| Crystal | Theory | Remark | Work of separation (WoS) [J m-2] |
|---|---|---|---|
| Tl(0001) deposited on TaSi2(11−21) (C40 type) | ML-r2SCAN+rVV10 | this method failed a lab check | 1.39 |
| Rh(111) deposited on Ta2C(01−12) (anti-CdI2 type) | ML-r2SCAN+rVV10 | this method failed a lab check | 4.76 |
| Os(0001) deposited on Ta-ended Ta2N(10−11) (ε-Fe2N type) | ML-r2SCAN+rVV10 | this method failed a lab check | 5.48 |
| Pd(001) deposited on TeO2(101) (paratellurite type) | ML-r2SCAN+rVV10 | this method failed a lab check | 1.04 |
| Ru(0001) on ZrSi2(001) (C49 structure) | ML-r2SCAN+rVV10 | this method failed a lab check | 4.46 |
| Ru(0001) on TaSi2(11−21) (C40 structure) | ML-r2SCAN+rVV10 | this method failed a lab check | 4.90 |
| Rh(111) deposited on TeO2(100) (paratellurite type) | ML-r2SCAN+rVV10 | this method failed a lab check | 1.03 |
| Ba(110) deposited on BeO(10−10) (wurtzite type) | ML-r2SCAN+rVV10 | this method failed a lab check | 0.56 |